Pd3Pb on Si(001) was studied in ML-r²SCAN, where its interface energy equals -0.63 J/m². the Cs4OsH6(110) surface (#229) was studied in ML-r2SCAN+rVV10, where its surface energy equals 0.27 J/m².